SrCaSi [Pnma], Ca vacancy defect (VCa), in the growth that favours it most by ML-r2SCAN with HSE06 band edges (remark: further charges may be stable) => formation energy for E$_{F}$ in the middle of the band gap 1.83 eV
bismutocolumbite (BiNbO$_{4}$), Zr-on-Nb substitution (ZrNb) by an ML model of the study of a defect (r2SCAN, against HSE06's band edges) (remark: further charges may be stable) => defect formation energy (DFE) with E$_{F}$ at the center of the band gap, under defect-favoring growth conditions -0.23 eV
Ga3RhO6 [R3], O vacancy, in the growth that favours it most by ML-r2SCAN with HSE06 band edges (remark: further charges may be stable) => formation energy for E$_{F}$ in the middle of the band gap 2.18 eV
pyrope (Mg$_{3}$Al$_{2}$Si$_{3}$O$_{12}$), Li-on-Mg substitution (LiMg), in the growth that favours it most by ML-r2SCAN with HSE06 band edges (remark: further charges may be stable) => formation energy for E$_{F}$ in the middle of the band gap -0.26 eV
InAs [P6$_{3}$mc], O-on-As substitution (OAs), in the growth that favours it most by ML-r2SCAN+rVV10 with HSE06 band edges (remark: further charges may be stable) => formation energy for E$_{F}$ in the middle of the band gap 1.42 eV
Ca$_{2}$ZnN$_{2}$ [I4/mmm], Li-on-Zn substitution (LiZn), in the growth that favours it most by ML-r2SCAN with HSE06 band edges (remark: further charges may be stable) => formation energy for E$_{F}$ in the middle of the band gap 0.98 eV
BaCoTeO$_{6}$ [P312], interstitial H atom (H$_{i}$) by an ML model of the study of a defect (r2SCAN, against HSE06's band edges) (remark: further charges may be stable) => defect formation energy (DFE) with E$_{F}$ at the center of the band gap, under defect-favoring growth conditions 0.20 eV
ScGaN2 [C2], N on Ga's site, in the growth that favours it most by ML-r2SCAN with HSE06 band edges (remark: further charges may be stable) => formation energy for E$_{F}$ in the middle of the band gap 6.84 eV
Pb$_{2}$Ti$_{3}$O$_{8}$ [C2/m], Ga-on-Ti substitution (GaTi) by an ML model of the study of a defect (r2SCAN+rVV10, against HSE06's band edges) (remark: further charges may be stable) => defect formation energy (DFE) with E$_{F}$ at the center of the band gap, under defect-favoring growth conditions -0.22 eV
CsK$_{2}$P [Fm$\bar{3}$m], K vacancy defect (VK) by an ML model of the study of a defect (r2SCAN+rVV10, against HSE06's band edges) (remark: further charges may be stable) => defect formation energy (DFE) with E$_{F}$ at the center of the band gap, under defect-favoring growth conditions -0.01 eV
ScAlO$_{3}$ [Pnma], Cr-on-Sc substitution (CrSc), in the growth that favours it most by ML-r2SCAN with HSE06 band edges (remark: further charges may be stable) => formation energy for E$_{F}$ in the middle of the band gap 0.85 eV
ordered Mg$_{0.75}$Zn$_{0.25}$O [P4/mmm], vanadium-on-Mg substitution, in the growth that favours it most by ML-r2SCAN with HSE06 band edges (remark: further charges may be stable) => formation energy for E$_{F}$ in the middle of the band gap 0.30 eV
Tb$_{3}$ONSe$_{2}$ [C2/m], N vacancy defect (VN), in the growth that favours it most by ML-r2SCAN with HSE06 band edges (remark: further charges may be stable) => formation energy for E$_{F}$ in the middle of the band gap -0.10 eV
BaMg2Bi2 [P-3m1], Sr on Mg's site, in the growth that favours it most by ML-r2SCAN+rVV10 with HSE06 band edges (remark: further charges may be stable) => formation energy for E$_{F}$ in the middle of the band gap 0.80 eV
Ho(NO$_{3}$)$_{3}$ [P2$_{1}$/c], Eu-on-O substitution (EuO), in the growth that favours it most by ML-r2SCAN with HSE06 band edges (remark: further charges may be stable) => formation energy for E$_{F}$ in the middle of the band gap 4.33 eV
ordered Sb$_{2}$Se$_{1.5}$S$_{1.5}$ [Pmc2$_{1}$], Fe-on-Sb substitution (FeSb) by an ML model of the study of a defect (r2SCAN+rVV10, against HSE06's band edges) (remark: further charges may be stable) => defect formation energy (DFE) with E$_{F}$ at the center of the band gap, under defect-favoring growth conditions 0.93 eV
Bi$_{14}$O$_{20}$(SO$_{4}$) [Cm], Ho-on-Bi substitution (HoBi) by an ML model of the study of a defect (r2SCAN, against HSE06's band edges) (remark: further charges may be stable) => defect formation energy (DFE) with E$_{F}$ at the center of the band gap, under defect-favoring growth conditions 0.41 eV
MgAl$_{2}$Se$_{4}$ [R$\bar{3}$m], Mg vacancy defect (VMg), in the growth that favours it most by ML-r2SCAN+rVV10 with HSE06 band edges (remark: further charges may be stable) => formation energy for E$_{F}$ in the middle of the band gap 1.58 eV
Bi2O3 [Pccn], Br on O's site, in the growth that favours it most by ML-r2SCAN with HSE06 band edges (remark: further charges may be stable) => formation energy for E$_{F}$ in the middle of the band gap 1.16 eV
HgP$_{2}$ [Pna2$_{1}$], C-on-P substitution (CP), in the growth that favours it most by ML-r2SCAN with HSE06 band edges (remark: further charges may be stable) => formation energy for E$_{F}$ in the middle of the band gap 2.17 eV
Ca3Ga3Ge2TaTe14 [P321], interstitial Cl by an ML model of the study of a defect (r2SCAN, against HSE06's band edges) (remark: further charges may be stable) => defect formation energy (DFE) with E$_{F}$ at the center of the band gap, under defect-favoring growth conditions 1.61 eV
AgHg$_{2}$AlTe$_{4}$ [I$\bar{4}$2m], interstitial S atom (S$_{i}$), in the growth that favours it most by ML-r2SCAN+rVV10 with HSE06 band edges (remark: further charges may be stable) => formation energy for E$_{F}$ in the middle of the band gap 1.78 eV
MgBe$_{2}$S$_{3}$ [Cc], Al-on-Be substitution (AlBe), in the growth that favours it most by ML-r2SCAN+rVV10 with HSE06 band edges (remark: further charges may be stable) => formation energy for E$_{F}$ in the middle of the band gap -0.43 eV
La$_{3}$InTe$_{5}$ [Cmcm], Te vacancy defect (VTe), in the growth that favours it most by ML-r2SCAN+rVV10 with HSE06 band edges (remark: further charges may be stable) => formation energy for E$_{F}$ in the middle of the band gap 1.99 eV
Ba2SrTeO6 [R-3], Sn on Te's site, in the growth that favours it most by ML-r2SCAN with HSE06 band edges (remark: further charges may be stable) => formation energy for E$_{F}$ in the middle of the band gap 0.40 eV
YAl$_{7}$N$_{8}$ [Cm], Sr-on-Y substitution (SrY) by an ML model of the study of a defect (r2SCAN, against HSE06's band edges, with one trapped carrier's self-interaction removed) (remark: further charges may be stable) => defect formation energy (DFE) with E$_{F}$ at the center of the band gap, under defect-favoring growth conditions 1.89 eV
Te2SO7 [Pmn21], C on O's site, in the growth that favours it most by ML-r2SCAN+rVV10 with HSE06 band edges (remark: further charges may be stable) => formation energy for E$_{F}$ in the middle of the band gap 4.30 eV
ordered CdTe$_{0.25}$Se$_{0.75}$ [Pmm2], Na-on-Cd substitution (NaCd), in the growth that favours it most by ML-r2SCAN+rVV10 with HSE06 band edges (remark: further charges may be stable) => formation energy for E$_{F}$ in the middle of the band gap 0.74 eV
Zr$_{3}$Ta$_{4}$CO$_{14}$ [P$\bar{1}$], Nb-on-Zr substitution (NbZr), in the growth that favours it most by ML-r2SCAN with HSE06 band edges (remark: further charges may be stable) => formation energy for E$_{F}$ in the middle of the band gap 0.25 eV
NaCdTiS3 [Pnma], F on S's site, in the growth that favours it most by ML-r2SCAN with HSE06 band edges (remark: further charges may be stable) => formation energy for E$_{F}$ in the middle of the band gap 0.92 eV
ordered In$_{0.25}$Al$_{0.75}$As [P$\bar{4}$3m], As vacancy defect (VAs), in the growth that favours it most by ML-r2SCAN with HSE06 band edges (remark: further charges may be stable) => formation energy for E$_{F}$ in the middle of the band gap 3.09 eV
Bi$_{7}$Ta$_{3}$O$_{18}$ [P1], interstitial Co atom (Co$_{i}$) by an ML model of the study of a defect (r2SCAN, against HSE06's band edges) (remark: further charges may be stable) => defect formation energy (DFE) with E$_{F}$ at the center of the band gap, under defect-favoring growth conditions 0.98 eV